Estimated by a model fitted to DFT

| Crystal | Space group | Case | Method | Remark | Result |
|---|---|---|---|---|---|
| 4H-SiC | P63mc | single In atom replacing Si directly beside a single S atom replacing C | ML-estimated HSE06 | shallow levels aren't counted | ε(+1/0) − E_V 2.99 eV |
| anatase TiO2 | - | single Nb atom replacing Ti in the first coordination shell of one Br atom in place of a host O atom | surrogate HSE06 | shallow levels aren't counted | +5/+4 level, VBM-referenced 0.49 eV |